Learned estimates of DFT results for known or invented materials:

Q: What does ML-r²SCAN+rVV10 shifted to the HSE06 gap give for tetragonal cadmium bromide in I4_1/acd, #142?
A: The predicted excess of the optical onset over the energy gap is 0.158 eV.

Q: What does ML-r²SCAN+U shifted to the HSE06 gap give for monoclinic BaBe2GeF8 in C2/m, #12?
A: The predicted excess of the optical onset over the energy gap is 0.120 eV.

Task: estimate the ML-r²SCAN+rVV10 shifted to the HSE06 gap result for orthorhombic GdInTe2 in Amm2, #38.
Answer: predicted excess of the optical onset over the energy gap 0.208 eV

Task: estimate the ML-r²SCAN shifted to the HSE06 gap + spin-orbit coupling result for orthorhombic SrLiCl3 in Pbca, #61.
Answer: predicted excess of the optical onset over the energy gap 0.107 eV

Q: What does ML-r²SCAN shifted to the HSE06 gap give for orthorhombic CaTi2O5 in Cmcm, #63?
A: The predicted excess of the optical onset over the energy gap is 0.252 eV.

Q: What does ML-r²SCAN shifted to the HSE06 gap give for tetragonal Ba2AuYO4 in P4/mmm, #123?
A: The predicted excess of the optical onset over the energy gap is 0.279 eV.

Q: What does ML-r²SCAN shifted to the HSE06 gap give for monoclinic LiMgAlSe3 in Cm, #8?
A: The predicted excess of the optical onset over the energy gap is 0.220 eV.

Q: What does ML-r²SCAN+U shifted to the HSE06 gap give for orthorhombic Tl2MnCl3F in Immm, #71?
A: The predicted excess of the optical onset over the energy gap is 0.429 eV.

Q: What does ML-r²SCAN shifted to the HSE06 gap give for trigonal AgMgInF6 in P-31c, #163?
A: The predicted excess of the optical onset over the energy gap is 0.572 eV.

Task: estimate the ML-r²SCAN shifted to the HSE06 gap result for rhombohedral Cl2GeO4 in R-3, #148.
Answer: predicted excess of the optical onset over the energy gap 0.310 eV

Task: estimate the ML-r²SCAN+U shifted to the HSE06 gap result for triclinic Sr3Co2NiSe6O24 in P-1, #2.
Answer: predicted excess of the optical onset over the energy gap 0.638 eV

Q: What does ML-r²SCAN shifted to the HSE06 gap give for monoclinic Na3SnZr3O9F in C2/m, #12?
A: The predicted excess of the optical onset over the energy gap is 0.353 eV.

Q: What does ML-r²SCAN shifted to the HSE06 gap give for trigonal EuTiTeO6 in P-31c, #163?
A: The predicted excess of the optical onset over the energy gap is 0.051 eV.

Task: estimate the ML-r²SCAN shifted to the HSE06 gap result for trigonal NaTlTiF6 in P312, #149.
Answer: predicted excess of the optical onset over the energy gap 0.118 eV

Q: What does ML-r²SCAN shifted to the HSE06 gap give for triclinic NaSrLuMo3O12 in P-1, #2?
A: The predicted excess of the optical onset over the energy gap is 0.088 eV.

Task: estimate the ML-r²SCAN shifted to the HSE06 gap result for tetragonal Ba2NaInO4 in P4/mmm, #123.
Answer: predicted excess of the optical onset over the energy gap 0.794 eV

Q: What does ML-r²SCAN+rVV10 shifted to the HSE06 gap give for triclinic ammonium tetrafluoroaluminate in P-1, #2?
A: The predicted excess of the optical onset over the energy gap is 0.264 eV.

Q: What does ML-r²SCAN shifted to the HSE06 gap + spin-orbit coupling give for Na2Ca5GeBi2F22 in I4/mmm?
A: The predicted excess of the optical onset over the energy gap is 0.148 eV.

Task: estimate the ML-r²SCAN+rVV10 shifted to the HSE06 gap result for trigonal La2SeS2 in P-3m1, #164.
Answer: predicted excess of the optical onset over the energy gap 0.457 eV

Task: estimate the ML-r²SCAN+U shifted to the HSE06 gap result for monoclinic MgVP2O7 in P2_1/c, #14.
Answer: predicted excess of the optical onset over the energy gap 0.781 eV

Q: What does ML-r²SCAN+U shifted to the HSE06 gap give for tetragonal ScTaVO6 in P4_2nm, #102?
A: The predicted excess of the optical onset over the energy gap is 0.120 eV.

Q: What does ML-r²SCAN shifted to the HSE06 gap give for ErTaO4 in C2/c (remark: 4f levels left out)?
A: The predicted excess of the optical onset over the energy gap is 0.282 eV.

Task: estimate the ML-r²SCAN shifted to the HSE06 gap result for rhombohedral YAB in R32, #155.
Answer: predicted excess of the optical onset over the energy gap 0.133 eV

Q: What does ML-r²SCAN+rVV10 shifted to the HSE06 gap give for La2SeO2 in Immm?
A: The predicted excess of the optical onset over the energy gap is 0.224 eV.

Task: estimate the ML-r²SCAN shifted to the HSE06 gap result for cubic Ta2Te2S9 in P23, #195.
Answer: predicted excess of the optical onset over the energy gap 0.060 eV

Task: estimate the ML-r²SCAN+U shifted to the HSE06 gap result for monoclinic Ba4ScMoO8 in P2/m, #10.
Answer: predicted excess of the optical onset over the energy gap 0.860 eV

Task: estimate the ML-r²SCAN+rVV10 shifted to the HSE06 gap result for beta-mercuric iodate.
Answer: predicted excess of the optical onset over the energy gap 0.149 eV

Task: estimate the ML-r²SCAN shifted to the HSE06 gap result for trigonal Mg2H3Cl in P-3m1, #164.
Answer: predicted excess of the optical onset over the energy gap 0.754 eV

Q: What does ML-r²SCAN shifted to the HSE06 gap give for tetragonal LiYCl4 in I4_1/a, #88?
A: The predicted excess of the optical onset over the energy gap is 0.098 eV.

Task: estimate the ML-r²SCAN shifted to the HSE06 gap result for monoclinic Ba4Hf3Si6SnO24 in Pm, #6.
Answer: predicted excess of the optical onset over the energy gap 0.469 eV

Task: estimate the ML-r²SCAN shifted to the HSE06 gap result for LiUO4 in Pca21.
Answer: predicted excess of the optical onset over the energy gap 0.185 eV

Q: What does ML-r²SCAN+rVV10 shifted to the HSE06 gap give for monoclinic C5H7ClNO4PZn in P2_1/c, #14?
A: The predicted excess of the optical onset over the energy gap is 0.044 eV.